# Learned estimates of DFT results for materials that may not exist

ML-r2SCAN gives a (101̄2) slab of YCo₄B (P6/mmm) a surface energy per unit area of 2.23 J/m^2.